Provenance: each value below was estimated by a machine-learned model emulating the named method, and none was calculated or measured. Some random noise has been added.

ML-estimated HSE06 | S substituting for N immediately neighbouring Al substituting for Ga in GaN | binding energy (drop in energy from two distant neutral defects to one neutral pair) | 1.03 eV
[ML-estimated HSE06] The neutral-pair binding energy for the 1NN complex of Li at a site normally held by Mg with B occupying one Mg site in rock-salt MgO is 5.8 eV.
For reference, the ML-estimated HSE06 defect binding energy (pair and separate parts all uncharged, positive means bound) for a complex of one B atom in place of a host Ge atom and the Al_Ge substitutional defect at nearest-neighbour separation in germanium is about 0.1 eV.
Q: What is the ML-estimated HSE06 binding energy (cost of moving the two defects far apart, all species neutral) for an extra Cu atom between lattice sites paired with substitutional In on the Ga site at nearest-neighbour distance in wurtzite GaN? A: 0.8 eV.
